Approximate values from a learned model for materials that may not exist (not calculations).

Calculations on orthorhombic FrMnFeF₆ (103) (space group Imma) (from the bulk band edges) with ML-HSE06 yield an electron affinity (EA) of 4.06 eV. With ML-r2SCAN, we obtain for the (010) surface of Na3LuP2 (space group Ibam) (from the bulk band edges) an electron affinity (EA) of 1.27 eV. With ML-HSE06, we obtain for monoclinic TcNbO₂Cl₈ (001) (space group P2₁/c) (from the bulk band edges) an electron affinity (EA) of 6.15 eV. With ML-HSE06, we obtain for monoclinic RbYSiO₄ (010) (space group P2₁/m) (from the bulk band edges) an electron affinity (EA) of 0.09 eV. With ML-HSE06, we obtain for tetragonal Gd₂Zn₂SbAsO₂ (114) (space group P4mm) (from the bulk band edges) an electron affinity (EA) of 2.90 eV. With ML-HSE06, we obtain for orthorhombic K₂AgNbS₄ (010) (space group Fddd) (from the bulk band edges) an electron affinity (EA) of 3.18 eV. With ML-HSE06, we obtain for monoclinic KSb₃S₆ (111̄) (space group C2/c) (from the bulk band edges) an electron affinity (EA) of 3.43 eV. With ML-HSE06, we obtain for the (101) surface of Ga2PO3 (space group Imm2) (from the bulk band edges) an electron affinity (EA) of 3.33 eV. Calculations on triclinic Zn₃(BS₃)₂ (110) (space group P1̄) (from the bulk band edges) with ML-r2SCAN yield an electron affinity (EA) of 3.50 eV. With ML-HSE06, we obtain for orthorhombic Sr₂MgWO₆ (101) (space group Ima2) (from the bulk band edges) an electron affinity (EA) of 1.12 eV. Calculations on the (0001) surface of KSc(CO3)2 (space group R-3c) (from the bulk band edges) with ML-r2SCAN+rVV10 yield an electron affinity (EA) of 0.92 eV. Calculations on triclinic Ho₂Cu(SO₄)₂(OsO₃)₂ (010) (space group P1̄) (from the bulk band edges) with ML-HSE06 (remark: 4f levels left out) yield an electron affinity (EA) of 4.90 eV. Calculations on monoclinic Dy₂Si₂O₇ (113̄) (space group C2/m) (from the bulk band edges) with ML-HSE06 (remark: 4f levels left out) yield an electron affinity (EA) of 1.27 eV. Calculations on triclinic CsIn₄Ag₃Se₆S₂ (201̄) (space group P1̄) (from the bulk band edges) with ML-r2SCAN yield an electron affinity (EA) of 4.40 eV. With ML-HSE06, we obtain for the (001) surface of Ag2MgSiTe4 (space group I-42m) (from the bulk band edges) an electron affinity (EA) of 3.70 eV. With ML-HSE06, we obtain for monoclinic LaPrIn₄H₂F₂₀ (100) (space group C2/c) (from the bulk band edges) (remark: 4f levels left out) an electron affinity (EA) of 4.30 eV. Calculations on trigonal KCd₆ScTe₈ (0001) (space group P3̄m1) (from the bulk band edges) with ML-r2SCAN+rVV10 yield an electron affinity (EA) of 2.23 eV. Calculations on the (132) surface of Cd3TeS2 (space group Fdd2) (from the bulk band edges) with ML-r2SCAN+rVV10 yield an electron affinity (EA) of 4.68 eV. Calculations on the (001) surface of Mn3Nb2O8 (space group P-1) (from the bulk band edges) with ML-HSE06 yield an electron affinity (EA) of 2.86 eV. With ML-r2SCAN, we obtain for rhombohedral HfGe₂N₄ (101̄4) (space group R3̄m) (from the bulk band edges) an electron affinity (EA) of 3.62 eV. Calculations on triclinic InMoW₂O₈ (010) (space group P1̄) (from the bulk band edges) with ML-HSE06 yield an electron affinity (EA) of 3.41 eV. Calculations on the (001) surface of Ag2BeSnSe4 (space group I-42m) (from the bulk band edges) with ML-r2SCAN+rVV10 yield an electron affinity (EA) of 4.56 eV. Calculations on cubic Rb₂KCoH₆ (211) (space group Fm3̄m) (from the bulk band edges) with ML-r2SCAN yield an electron affinity (EA) of 0.86 eV. Calculations on tetragonal Ba₂MgBN₃ (101) (space group P4/mmm) (from the bulk band edges) with ML-r2SCAN yield an electron affinity (EA) of 0.86 eV. Calculations on monoclinic FeZrF₇ (100) (space group P2₁/c) (from the bulk band edges) with ML-HSE06 yield an electron affinity (EA) of 6.39 eV. With ML-HSE06, we obtain for tetragonal Cu₂MgSiSe₄ (105) (space group I4̄2m) (from the bulk band edges) an electron affinity (EA) of 3.73 eV. With ML-r2SCAN, we obtain for the (110) surface of Cs3NaPb4 (space group Cmcm) (from the bulk band edges) an electron affinity (EA) of 1.55 eV. With ML-r2SCAN, we obtain for monoclinic Bi₄FeTe₇ (001) (space group C2/m) (from the bulk band edges) an electron affinity (EA) of 4.29 eV. Calculations on orthorhombic LiF₅ (100) (space group Pbcm) (from the bulk band edges) with ML-r2SCAN+U+rVV10 yield an electron affinity (EA) of 6.63 eV. Calculations on the (010) surface of K2ZnSiSe4 (space group Pc) (from the bulk band edges) with ML-r2SCAN yield an electron affinity (EA) of 2.04 eV. Calculations on orthorhombic Sr₂HgAs₂ (010) (space group Cmc2₁) (from the bulk band edges) with ML-r2SCAN+rVV10 yield an electron affinity (EA) of 2.75 eV. With ML-r2SCAN, we obtain for the (221) surface of MgZn2S3 (space group Pm-3) (from the bulk band edges) an electron affinity (EA) of 3.42 eV.